Surrogate-model predictions for materials that may not exist:

Calculations on Pt2TiO6 in Pc with ML-r²SCAN yield an energy of formation of -1.50 eV per atom.

With ML-r²SCAN, we obtain for Y7Mg3ScZn7Cu15Pd7 in P4/nmm an energy of formation of -0.42 eV per atom.